These calculated values have been blurred a little, so none is exact

According to approximate hybrid DFT (HSE06), the Va_{N}-C_{N} complex in zinc-blende BN (remark: C_N–v_N can rearrange into a lower defect; v_N can rearrange into a lower defect) has a binding energy (positive if they attract) (C_N(0) + v_N(+1) → C_N–v_N(+1)) of 1.32 eV.
According to approximate hybrid DFT (HSE06), the Va_{Hf}-Ti_{Hf} complex in hafnon (HfSiO4) has a binding energy (positive if they attract) (Ti_Hf(0) + v_Hf(0) → Ti_Hf–v_Hf(0)) of 0.96 eV.
According to approximate hybrid DFT (HSE06), the Be_{Ga}-Be_{Ga} complex in ZB GaAs has a binding energy (positive if they attract) (Be_Ga(-1) + Be_Ga(-1) → Be_Ga–Be_Ga(-2)) of 0.01 eV.
According to approximate hybrid DFT (HSE06), the H_{i}-Cl_{O} complex in baddeleyite (ZrO2) has a binding energy (positive if they attract) (Cl_O(+1) + H_i(+1) → Cl_O–H_i(+2)) of -0.14 eV.